* KAl3(Te2O5)3(TeO3)2 (space group P-62c): ML-r²SCAN effective mass of holes 4 m₀
* CdAlIO6 (space group P-31c): ML-r²SCAN effective mass of holes 5 m₀
* LaAuH4 (space group C2/c): ML-r²SCAN effective mass of holes 0.6 m₀
* PtTeSe4 (space group C2/m): ML-r²SCAN effective mass of holes 0.4 m₀